Source of all values: a machine-learned model estimating the named method's output, not calculations or measurements. Some random noise has been added.

The ML-predicted HSE06 data give the trapping energy (energy released when the neutral cluster binds one more neutral interstitial) for a monovacancy with three Te substituted in its first shell in germanium after capturing an extra Cl atom between lattice sites as 2.5 eV.
The short answer is that the ML-predicted HSE06 neutral-pair binding energy for one Sr atom in place of a host Si atom immediately neighbouring Na substituting for Si in SiGe, ordered as zinc blende (the real alloy is random) is 2.18 eV.
We report the ML-predicted HSE06 complex binding energy (sum of the two neutral formation energies minus that of the neutral pair) for SiGe (F-43m) with O substituting for Si sitting right next to the Ge vacancy as 1.67 eV.
Entry for the first-neighbour pair formed by Mg at a site normally held by Si and a single Ta atom replacing Si in SiGe, ordered as zinc blende (the real alloy is random): ML-predicted HSE06 neutral-pair binding energy = 0.81 eV.
In the ML-predicted HSE06 description of the N_Si substitutional defect with F substituting for Ge as its nearest neighbour in SiGe, ordered as zinc blende (the real alloy is random), the pair stabilization energy (energy saved by combining two neutral defects into a neutral complex) is 2.3 eV.
Turning to the nearest-neighbour configuration of interstitial Au and a single Hf atom replacing Ge in Ge (Fd-3m), the ML-predicted HSE06 defect-pair binding energy (all species neutral, positive for attraction) amounts to about 2.4 eV.
In this work, the binding energy (drop in energy from two distant neutral defects to one neutral pair) for the Sn-on-Ge substitution in the first coordination shell of one Nb atom in place of a host Si atom in SiGe at the ML-predicted HSE06 level is 0.33 eV.
Entry for Cu at an interstitial site held at the vacancy-dopant cluster Ge4V in Si (remark: all defects neutral): ML-predicted HSE06 binding energy of the added interstitial = 3.25 eV.
The ML-predicted HSE06 value of the neutral-interstitial binding energy for the Be3V complex in Si with interstitial B attached is about 3.3 eV.
At the ML-predicted HSE06 level, the neutral-pair binding energy (positive when the pair is more stable than its separate neutral parts) for the nearest-neighbour pair of an extra C atom between lattice sites and a substitutional Mg atom in Ge (Fd-3m) is 2.0 eV.
